{"formula": "amorphous Al70Si20Hf10 oxynitride with 37% N", "xc": "ML-r2SCAN+rVV10", "remark": "a learned potential made the glass", "mass density (ρ) [g/cc]": 3.93}